Estimates for ideal, clean interfaces

| Formula | Method | Remark | Work of separation [J/m²] |
|---|---|---|---|
| Pm-3m ThTe(111) on F-43m YPtSb(100) | ML-estimated r2SCAN+rVV10 | this method failed a lab check: work of separation | 2.11 |
| NbAs(001) (I4₁md) on a LaBO₃(101) (Pnma) substrate | ML-estimated r2SCAN+rVV10 | this method failed a lab check: work of separation | 1.05 |
| Li₂S(110) (Fm3̄m) on a K₂O(111) (Fm3̄m) substrate | ML-estimated r2SCAN+rVV10 | - | 0.31 |
| Nb(110) (Im3̄m) on an YGe₃(001) (Cmcm) substrate | ML-estimated r2SCAN+rVV10 | - | 3.04 |
| PtGe₂(110) (Pnnm) on a KMgF₃(100) (Pm3̄m) substrate | ML-estimated r2SCAN+rVV10 | this method failed a lab check: work of separation | 0.27 |
| Im-3m Ta(111) on I41md NbP(001) | ML-estimated r2SCAN+rVV10 | - | 4.72 |
| Ti₃AlC(100) (Pm3̄m) on a CaTe(100) (Fm3̄m) substrate | ML-estimated r2SCAN+rVV10 | this method failed a lab check: work of separation | 0.97 |
| HfRu(111) (Pm3̄m) on an InSe(0001) (P6̄m2) substrate | ML-estimated r2SCAN+rVV10 | this method failed a lab check: work of separation | 1.84 |